Output of a DFT surrogate for real and hypothetical materials

Q: What does ML-DFT-r2SCAN give for LaPrFeN₂ in Pnma?
A: The K0 is 116 GPa.

Q: What does ML-DFT-r2SCAN give for Rb₂IrAgH₆ in P-3m1?
A: The modulus of rigidity (G) is 7.9 GPa.

Task: estimate the ML-DFT-r2SCAN result for amorphous Ni72P16Zr12 (remark: a learned potential made the glass; the modulus is about 15% above a fully relaxed glass's).
Answer: modulus of elasticity in tension 124 GPa

Task: estimate the ML-DFT-r2SCAN result for non-crystalline (SiO₂)₀.₄₉₆(Al₂O₃)₀.₂₃₃(La₂O₃)₀.₁₆₅(Y₂O₃)₀.₁₀₅ (remark: a learned potential made the glass).
Answer: predicted band gap including tail states 4.44 eV

Q: What does ML-DFT-r2SCAN give for BaMg₂Cu₉ in R-3m?
A: The K0 is 89 GPa.

Q: What does ML-r²SCAN+rVV10 give for the LaOF (100)/YCrO₃ (100) interface (remark: this method failed a lab check)?
A: The interface separation energy is 1.49 J/m^2.

Task: estimate the ML-r²SCAN with HSE06 band edges result for Lu3Si5 on H-terminated diamond(110) (remark: this method failed a lab check).
Answer: Schottky barrier to the conduction band 4.78 eV

Q: What does ML-DFT-r2SCAN give for a (131)-oriented V₁₁Te₄ surface in P2/m?
A: The specific surface energy is 1.15 J/m^2.